Machine-learning estimates, not calculations

cubic Y2O3 (#206), pair made of tellurium on the oxygen site and zinc on the yttrium site / surrogate HSE06 hybrid DFT / pairing energy ((Te_O–Zn_Y)⁵⁺ formed from Te_O⁴⁺ + Zn_Y¹⁺, isolated defects minus complex): 2.33 eV
ordered Hf0.5Zr0.5O2 (#7), pair made of tantalum on the hafnium site and tantalum on the zirconium site, chemically ordered alloy / ML-HSE06 hybrid DFT / pairing energy ((Ta_Hf–Ta_Zr)⁴⁻ formed from Ta_Hf³⁻ + Ta_Zr¹⁻, isolated defects minus complex): 0.32 eV
α-Al2O3 (R-3c), Si on Al's site next to interstitial N / ML-estimated HSE06 hybrid DFT / pairing energy ((Si_Al–N_i)²⁺ formed from Si_Al¹⁺ + N_i¹⁺, isolated defects minus complex): -0.13 eV
3C-GaP, pair made of aluminum on the gallium site and titanium on the gallium site / ML-HSE06 hybrid DFT / pairing energy ((Al_Ga–Ti_Ga)¹⁻ formed from Al_Ga⁰ + Ti_Ga¹⁻, isolated defects minus complex): 0.02 eV
HfO2 (Pca21), As on Hf's site next to interstitial O / ML-estimated HSE06 hybrid DFT / pairing energy ((As_Hf–O_i)¹⁺ formed from As_Hf¹⁺ + O_i⁰, isolated defects minus complex): 0.41 eV
rutile GeO2 (P42/mnm), Mg on Ge's site next to Si on Ge's site / surrogate HSE06 hybrid DFT / pairing energy (neutral defects, isolated defects minus complex): 0.39 eV
wurtzite ZnO, pair made of arsenic on the oxygen site and a missing oxygen atom / ML-HSE06 hybrid DFT / pairing energy (Fermi energy at the valence band edge, isolated defects minus complex): -0.63 eV
cubic InP (#216), pair made of scandium on the indium site and oxygen in an interstitial position / ML-predicted HSE06 hybrid DFT / pairing energy ((Sc_In–O_i)⁰ formed from Sc_In⁰ + O_i⁰, isolated defects minus complex): 0.38 eV
w-AlN, pair made of manganese on the aluminum site and hydrogen in an interstitial position / surrogate HSE06 hybrid DFT / pairing energy ((Mn_Al–H_i)²⁺ formed from Mn_Al¹⁺ + H_i¹⁺, isolated defects minus complex): -0.3 eV
zinc-blende GaAs, pair made of strontium on the gallium site and tellurium on the arsenic site / estimated HSE06 hybrid DFT / pairing energy ((Sr_Ga–Te_As)⁰ formed from Sr_Ga¹⁻ + Te_As¹⁺, isolated defects minus complex): 0.43 eV
zinc-blende CdTe, pair made of carbon on the tellurium site and fluorine on the tellurium site / surrogate HSE06 hybrid DFT / pairing energy ((C_Te–F_Te)¹⁻ formed from C_Te²⁻ + F_Te¹⁺, isolated defects minus complex): 0.71 eV
zinc-blende GaSb, pair made of zirconium on the gallium site and iron in an interstitial position / estimated HSE06 hybrid DFT / pairing energy ((Zr_Ga–Fe_i)¹⁺ formed from Zr_Ga¹⁺ + Fe_i⁰, isolated defects minus complex): 0.16 eV
monoclinic ZrO2 (#14), pair made of chlorine on the oxygen site and tellurium on the oxygen site / estimated HSE06 hybrid DFT / pairing energy (neutral defects, isolated defects minus complex): 0.63 eV
α-GaN, pair made of scandium on the gallium site and the nitrogen self-interstitial / ML-HSE06 hybrid DFT / pairing energy ((Sc_Ga–N_i)¹⁺ formed from Sc_Ga⁰ + N_i¹⁺, isolated defects minus complex): 0.21 eV
rhombohedral LaAlO3, pair made of calcium on the lanthanum site and zinc on the lanthanum site / ML-predicted HSE06 hybrid DFT / pairing energy (neutral defects, isolated defects minus complex): 0.48 eV
zircon-type ZrSiO4, pair made of arsenic on the oxygen site and antimony on the silicon site / ML-predicted HSE06 hybrid DFT / pairing energy ((As_O–Sb_Si)⁰ formed from As_O¹⁻ + Sb_Si¹⁺, isolated defects minus complex): 1.19 eV
β-Ga2O3, pair made of carbon on the oxygen site and iron on the gallium site / ML-predicted HSE06 hybrid DFT / pairing energy (Fermi energy at mid-gap, isolated defects minus complex): 0.4 eV
Cu2O (Pn-3m), C on O's site next to P on Cu's site / ML-estimated HSE06 hybrid DFT / pairing energy ((C_O–P_Cu)⁰ formed from C_O¹⁻ + P_Cu¹⁺, isolated defects minus complex): 2.48 eV
hexagonal La2O3, pair made of beryllium on the lanthanum site and lithium in an interstitial position / ML-predicted HSE06 hybrid DFT / pairing energy (Fermi energy at the conduction band edge, isolated defects minus complex): 0.78 eV
MgO (#225), pair made of manganese on the magnesium site and lithium in an interstitial position / ML-HSE06 hybrid DFT / pairing energy ((Mn_Mg–Li_i)²⁺ formed from Mn_Mg¹⁺ + Li_i¹⁺, isolated defects minus complex): -0.31 eV
diamond cubic Si (Fd-3m), Al on Si's site next to Bi on Si's site / estimated HSE06 hybrid DFT / pairing energy ((Al_Si–Bi_Si)⁰ formed from Al_Si¹⁻ + Bi_Si¹⁺, isolated defects minus complex): 0.67 eV
bromellite (BeO), pair made of gallium on the beryllium site and copper in an interstitial position / ML-HSE06 hybrid DFT / pairing energy (Fermi energy at the valence band edge, isolated defects minus complex): -1.65 eV
beta-Si3N4, pair made of selenium on the nitrogen site and hydrogen in an interstitial position / ML-predicted HSE06 hybrid DFT / pairing energy ((Se_N–H_i)²⁺ formed from Se_N¹⁺ + H_i¹⁺, isolated defects minus complex): -0.66 eV
Si2N2O (Cmc21), Ta on Si's site next to Ti on Si's site / surrogate HSE06 hybrid DFT / pairing energy ((Ta_Si–Ti_Si)¹⁺ formed from Ta_Si¹⁺ + Ti_Si⁰, isolated defects minus complex): 0.31 eV